Machine-learning estimates, not calculations

At the surrogate HSE06 level, In substituting for Zr paired with Mg on the Zr site in monoclinic ZrO2 (P21/c) shows an energy lowering upon pairing, In_Zr(0) + Mg_Zr(+1) → In_Zr–Mg_Zr(+1) of 0.79 eV.

At the surrogate HSE06 level, the P-on-N substitution adjacent to one O atom in place of a host N atom in β-Si3N4 shows a binding energy associated with O_N(-3) + P_N(0) → O_N–P_N(-3) of 0.87 eV.

According to ML-HSE06, the P_N-Ti_Ga pair in wurtzite GaN has a charge-neutral pair binding energy of 0.19 eV.

At the ML-estimated HSE06 level, the F_i-Li_i pair in periclase (MgO) shows a complex binding energy for total charge +1 of 0.31 eV.